Machine-learned estimates follow: all values approximate what the named method would give, and none is a calculation or measurement. Some random noise has been added.

Method: ML-estimated r2SCAN; property: work of separation (relaxed separated slabs minus the joined interface, per unit area, with the impurity on its preferred side); structure: a film of Pt(001) on rutile-type TiO2(100) with Mn at an areal density of 13.6 nm^-2 at the interface (remark: not checked against measurements); value: 1.9 J/m2.
Based on ML-estimated r2SCAN, the relaxed separation work for a film of NiAl(110) on TiO2-ended cubic perovskite-type SrTiO3(001) with 6.6 Zr atoms per square nanometre at the interface (remark: not checked against measurements) is estimated at 2.72 J/m².
For the interfacial work of separation (both surfaces relaxed, impurity retained by the one that binds it more strongly) of the Au(111)/Ti-ended Ti2SC(0001) (211 MAX structure) interface with N at 8.1 atoms per nm² (remark: this method has passed no lab check, and failed one on pairs that react), ML-estimated r2SCAN+rVV10 yields 0.79 J/m2.
If ML-estimated r2SCAN+rVV10 is used for the Ga(010)/WSi2(101) (molybdenum disilicide structure) interface after the addition of S at a coverage of 1.12 ML (remark: this method has passed no lab check, and failed one on pairs that react), the resulting relaxed separation energy per unit area is about 1.12 J/m2.
We consider Pd(001) bonded to ZrO2(101) (tetragonal zirconia structure) with an amount of C equivalent to 0.58 ML in between (remark: this method failed a lab check: a work of adhesion's change between two substrates), for which the ML-estimated r2SCAN+rVV10 relaxed separation work (lower of the values for leaving the impurity on the film or on the substrate) is about 1.01 J/m2.
For Ru(0001) in contact with HfO2(001) (baddeleyite structure) across an interface containing F at 1/2 monolayer coverage (remark: not checked against measurements), the ML-estimated r2SCAN work of separation (relaxed, with the impurity staying on whichever surface gives the lower energy) is 1.5 J/m².
Q: What is the ML-estimated r2SCAN+rVV10 interfacial work of separation (both surfaces relaxed, impurity retained by the one that binds it more strongly) for Al-ended aluminium diboride-type AlB2(0001) covered first with an amount of S equivalent to 3/4 ML and then with In(101) (remark: this method has passed no lab check, and failed one on pairs that react)? A: 0.51 J/m2.
Using ML-estimated r2SCAN, we find that the work of separation for the Bi(0001)/ruthenium diboride-type OsB2(110) boundary decorated with a sheet density of 6.0e14 P atoms per cm² (remark: not checked against measurements) is about 0.1 J/m².
Q: What is the ML-estimated r2SCAN relaxed work of separation (cost per unit area of detaching the film, with the impurity on the more favourable face) for an interface holding F at a dose of 1.2e15 cm^-2 between Bi(0001) and YOF(0001) (rhombohedral oxyfluoride structure) (remark: not checked against measurements)? A: 0.5 J/m2.
Our ML-estimated r2SCAN+rVV10 estimate of the work of separation (relaxed separated slabs minus the joined interface, per unit area, with the impurity on its preferred side) for the In(101)/rock salt-type LiF(110) boundary decorated with Ti impurities at 6.7e14 cm⁻² (remark: this method failed a lab check: a work of adhesion's change between two substrates) is 1.1 J/m2.
Here the relaxed film-substrate work of separation for In(101) on B-ended aluminium diboride-type TaB2(0001) with 2.7 atoms/nm² of Ti where the two meet (remark: this method has passed no lab check, and failed one on pairs that react) is given by ML-estimated r2SCAN+rVV10 as 2.2 J/m².
The ML-estimated r2SCAN+rVV10 functional places the separation energy per unit area (after relaxation, impurity kept on the side that minimizes the energy) for the Au(001)/TaB(101) (CrB structure) interface after the addition of N at an areal density of 3.8 nm^-2 (remark: this method has passed no lab check, and failed one on pairs that react) at 2.1 J/m2.
Q: What is the ML-estimated r2SCAN relaxed separation work for Au(111) on baddeleyite-type ZrO2(001) with an amount of S equivalent to 1/3 ML trapped beneath the film (remark: not checked against measurements)? A: about 0.11 J/m².
